Compound & Space group & Functional & Onset of direct absorption at 1 per μm [eV] \\
\hline
O$_{24}$RhSr$_8$Zr$_7$ & P-1 & ML-r2SCAN shifted to the HSE06 gap & 2.44 \\
LaBi2MnO6 & P1 & ML-r2SCAN+U shifted to the HSE06 gap & 3.02 \\
Ce$_2$Cs$_9$La$_6$O$_{18}$Pu & P2$_1$ & ML-r2SCAN shifted to the HSE06 gap & 2.39 \\
K$_4$O$_4$Pb & P-1 & ML-r2SCAN shifted to the HSE06 gap & 3.18 \\
Fr2Mo2O7 & P-1 & ML-r2SCAN shifted to the HSE06 gap & 5.29 \\
Ca2TeO5 & I-42m & ML-r2SCAN shifted to the HSE06 gap & 4.70 \\
MnO$_8$P$_2$Sr & C2/m & ML-r2SCAN+U shifted to the HSE06 gap & 3.59 \\
BiKMnTe$_3$ & Cmcm & ML-r2SCAN+rVV10 shifted to the HSE06 gap & 1.69 \\